Estimates for ideal, clean interfaces

{"compound": "WC(10-10) (P-6m2)/Pd7Se4(010) (P21212) interface", "method": "ML-r²SCAN+rVV10", "ideal work of separation (W_sep) [J/m2]": 2.61}
{"compound": "CuPd(110) on C(110) (diamond structure)", "method": "ML-r²SCAN+rVV10", "remark": "this method failed its lab check", "separation work [J/m2]": 3.57}
{"compound": "Zr2InN(0001) (P63/mmc)/Nb6C5(021) (C2/m) interface", "method": "ML-r²SCAN+rVV10", "ideal work of separation (W_sep) [J/m2]": 3.75}
{"compound": "PbI2(0001) (P63mc) [4H polytype]/Li2S(111) (Fm-3m) interface", "method": "ML-r²SCAN+rVV10", "ideal work of separation (W_sep) [J/m2]": 0.2}
{"compound": "Nb3B4(101) (Immm)/Ga2Te5(100) (I4/m) interface", "method": "ML-r²SCAN+rVV10", "remark": "this method failed a lab check: work of separation", "ideal work of separation (W_sep) [J/m2]": 2.09}
{"compound": "Nb5B6(010) (Cmmm)/NbRu(110) (P4/mmm) interface", "method": "ML-r²SCAN+rVV10", "ideal work of separation (W_sep) [J/m2]": 5.09}
{"compound": "P4/nmm Ta2Se(001) on P42/mnm TiO2(100)", "method": "ML-r²SCAN+rVV10", "remark": "this method failed a lab check: work of separation", "ideal work of separation (W_sep) [J/m2]": 0.36}
{"compound": "PtSn2(110) (Fm-3m)/Ni3C(01-12) (R-3c) interface", "method": "ML-r²SCAN+rVV10", "ideal work of separation (W_sep) [J/m2]": 2.93}
{"compound": "NbIr(110) (P4/mmm)/NiGe(001) (Pnma) interface", "method": "ML-r²SCAN+rVV10", "ideal work of separation (W_sep) [J/m2]": 3.74}
{"compound": "P63/mmc Ru(0001) on R-3c IrF3(01-12)", "method": "ML-r²SCAN+rVV10", "remark": "this method failed a lab check: work of separation", "ideal work of separation (W_sep) [J/m2]": 1.83}
{"compound": "Ta3S2(010) (Aem2)/Nb(110) (Im-3m) interface", "method": "ML-r²SCAN+rVV10", "ideal work of separation (W_sep) [J/m2]": 2.25}
{"compound": "KO(111) (Cmce)/Na2Se(111) (Fm-3m) interface", "method": "ML-r²SCAN+rVV10", "ideal work of separation (W_sep) [J/m2]": 0.67}